Throughout this document, values are a machine-learned model's estimates of what the named functional would produce, not calculations or measurements. Some random noise has been added.

Q: What is the ML-estimated HSE06 binding energy (positive = bound) for neutral defects for a Br substitutional neighboring Pd in an interstitial position in silicon-I? A: 2.09 eV.
Within the ML-estimated r²SCAN approximation, the best-site segregation energy for a single gold interstitial at the interface between Gd5Si3 and Si(111) (remark: an idealized interface) takes the value -3.7 eV.
The short answer is that the ML-estimated HSE06 total association energy (energy released when the vacancy and all dopants come together, all species neutral) for a vacant site bordered by two Sb and one Mg in substitutional positions in diamond cubic Si (Fd-3m) is 5.66 eV.
The segregation energy that ML-estimated r²SCAN assigns to substitutional antimony at the interface of Ru on Si(110) (remark: an idealized interface) is -1.2 eV.
Next is the N–Pt complex (Nᵢ–Ptᵢ) in diamond cubic elemental silicon (Fd3̄m, no. 227), where ML-estimated HSE06 puts the E_bind for neutral defects (positive = bound) at 2.2 eV.
The ML-estimated r²SCAN value of the dopant segregation energy (best interface site relative to the semiconductor interior, negative if the interface is preferred) for substitutional phosphorus sitting between the amorphous Al0.5Ca0.5O0.91N0.23 film and the Si3Ge(001) surface (remark: an idealized interface; a learned potential made the glass) is -0.4 eV.
The table lists the ML-estimated r²SCAN energy of segregation (dopant at the optimal interface site minus dopant in the semiconductor) for germanium at a site normally held by Si at the Si(111) face beneath a layer of Al (fcc) (remark: an idealized interface) as about 0.2 eV.
The ML-estimated r²SCAN prediction for the work of separation of an interface holding oxygen at a dose of 5.7e14 cm^-2 between Ru(0001) and Si3N4(10-10) (β-silicon nitride type) (remark: not checked against measurements) is 1.0 J m-2.
Estimated binding energy (neutral defects, positive if bound) for W at a substitutional site paired with Ta at an interstitial site (W_Ge–Ta_i) in germanium (ML-estimated HSE06): 2.42 eV.
